compound & space group & case & method & remark & IP [eV] \\
\hline
ferric borate(11-23) slab & R-3c, No. 167 & - & ML-DFT (PBEsol) & - & 6.8 \\
Nd3FeO6(110) slab & Cmc21, No. 36 & - & ML-r²SCAN+U & 4f levels left out & 4.7 \\
Cu2ZnTeS4 & Cmcm & (001) surface & ML-DFT (r2SCAN) & - & 4.9 \\
AcP & Fm-3m & (100) surface & ML-DFT (r2SCAN) & - & 3.7 \\